Values estimated by a neural network for known or invented materials (not calculations):

crystal  method  n-type SBH [eV]
interface between Au(001) and SrHfO3(001) (orthorhombic perovskite type)  ML-r2SCAN+rVV10 with HSE06 band edges  2.77